These calculated values have been blurred a little, so none is exact

* 4H-silicon carbide, pair made of N in an interstitial position and N in an interstitial position: approximate HSE (remark: the host may rearrange around N_i–N_i(+2)) (2+/0) transition level below the conduction band 1.33 eV
* indium phosphide, pair made of a substitutional C impurity at the P site and a P vacancy: approximate HSE (remark: at or just beyond a band edge in HSE06) (0/2-) transition level below the conduction band 0.04 eV
* wurtzite AlN in P63mc, Ge on Al's site next to a vacancy of Al: approximate HSE (-/2-) double acceptor level below the conduction band 3.21 eV
* CuAu-I ordered In0.5Ga0.5As in P-4m2, pair made of a substitutional S impurity at the As site and a Ga vacancy, ordered arrangement of the alloy atoms: approximate HSE (remark: S_As–v_Ga(0) may not be converged) (0/-) acceptor level below the conduction band 0.7 eV
* monoclinic ZrO2 in P21/c, Ga on Zr's site next to Ta on Zr's site: approximate HSE (remark: the host may rearrange around Ga_Zr–Ta_Zr(+2)) (2+/+) double donor level below the conduction band 5.05 eV
* bixbyite indium oxide in Ia-3, pair made of a substitutional C impurity at the O site and a substitutional Ge impurity at the In site: approximate HSE (remark: at or just beyond a band edge in HSE06) (3+/0) transition level below the conduction band -0.25 eV
* diamond-cubic Ge in Fd-3m, Ga on Ge's site next to a vacancy of Ge: approximate HSE (-/2-) double acceptor level below the conduction band 0.71 eV
* 2H-tungsten diselenide in P6_3/mmc, pair made of a substitutional Cl impurity at the Se site and a substitutional O impurity at the Se site: approximate HSE (+/0) donor level below the conduction band 0.36 eV
* ordered Hf0.5Zr0.5O2 in Pc, pair made of a substitutional La impurity at the Zr site and a substitutional Sc impurity at the Hf site, ordered arrangement of the alloy atoms: approximate HSE (remark: the host may rearrange around La_Zr–Sc_Hf(+1)) (+/0) donor level below the conduction band 5.27 eV
* α-alumina, pair made of a substitutional Hf impurity at the Al site and a substitutional Zr impurity at the Al site: approximate HSE (0/-) acceptor level below the conduction band 1.39 eV
* hexagonal boron nitride, pair made of B on the N site and N on the B site: approximate HSE (0/2-) transition level below the conduction band 2 eV
* rhombohedral lanthanum aluminate in R-3c, pair made of a substitutional Si impurity at the Al site and a substitutional Sr impurity at the La site: approximate HSE (+/0) donor level below the conduction band 5.27 eV
* β-gallium oxide, pair made of a substitutional Be impurity at the Ga site and a substitutional Mg impurity at the Ga site: approximate HSE (0/-) acceptor level below the conduction band 2.35 eV
* wurtzite GaN in P63mc, P on N's site next to interstitial Be: approximate HSE (remark: the host may rearrange around P_N–Be_i(0)) (2+/0) transition level below the conduction band 0.38 eV
* cadmium telluride, pair made of a substitutional Na impurity at the Cd site and a substitutional P impurity at the Te site: approximate HSE (remark: the host may rearrange around Na_Cd–P_Te(0); a lower state of Na_Cd–P_Te(0) may be missing) (0/-) acceptor level below the conduction band 0.7 eV
* zinc-blende GaAs in F-43m, As on Ga's site next to Ga on As's site: approximate HSE (+/0) donor level below the conduction band 1.67 eV
* MgO in Fm-3m, F on O's site next to Sc on Mg's site: approximate HSE (remark: at or just beyond a band edge in HSE06) (0/-) acceptor level below the conduction band 0.05 eV